Estimated by a model fitted to DFT

[surrogate hybrid DFT (HSE06)] 4H-SiC in P63mc, Br on C's site next to Sc on Si's site (remark: shallow levels aren't counted): transition level above valence band (+2/+1) = 2.25 eV
[estimated hybrid DFT (HSE06)] α-quartz SiO₂ in No. 154, rhenium–hafnium complex (Re_{Si}–Hf_{Si}) (remark: shallow levels aren't counted): transition level above valence band (+2/+1) = 1.74 eV